Neural-network predictions for possibly hypothetical materials

ScIr5Ge2 (space group Immm, No. 71) / ML-r2SCAN / interband ε2 (1.5 eV) 28
Ti12Al3Sn (space group Pmmm, No. 47) / ML-r2SCAN / interband ε2 (1.5 eV) 29
Lu3Sc2Zn5Rh5 (space group P1, No. 1) / ML-r2SCAN / interband ε2 (1.5 eV) 26
Mg3Zr2Ga3 (space group Pmmm, No. 47) / ML-r2SCAN / interband ε2 (1.5 eV) 19